Estimates, from a fitted model

ML-estimated phonon thermal conductivity [W/(m K)]
Fe1 Ge6 Pd1: 2.4
Ru0.73Ni0.27Sb3: 2.4
Ag1 As1 La1: 1.9
Nb0.005Pb0.995S: 2.1
Mo1 Se3 Tb4: 6.2
Ge1 Nb1 Sn1: 2.9
trigonal Bi1 Mg2 Sb1 Yb1 (space group P-3m1, trigonal): 2.5
Ir7 Nb4 Si6: 6.8
MgCd(NiSb)2: 2.5
cubic Ca0.9016Be0.0784Fe4Sb12.08 (space group Im-3, cubic): 1.6
As12 Fe4 Y1: 3.4
LuAsSn: 4.2
As2 In1 Rb2: 0.78
Na5CuAs2: 1.1
FeZnSb6: 1.9
Bi2 Cd2 Yb1: 1.6
Ag1 In1 Sr1: 1.6
LiGaGeTe4: 1.6
Ce0.25Pr0.75Sc0.95Sb: 3.3
La0.356Ce0.534Fe4Sb12.02: 1.4
Ni2SnHgTe4 (space group I-42m): 1.0
Cu0.01Bi2Te2S0.96Si0.04: 0.67
Gd1 Os1 Sn1: 4.2
S2 Si2 Tb1: 6.4
EuGdCd2As2P: 1.4
Al1 Mo1 Re2: 16
Na3Sr6GaSb6: 0.8
Al1 Hf2 P8 Pd2 Si6: 8
rhombohedral Co0.01Bi2Te2.9Se0.1 (space group R-3m, rhombohedral): 0.9
Mn0.1Cr0.9Si2: 9
Cd4 S6 Sn1: 1.9
CoSi0.61Ge0.39: 6.0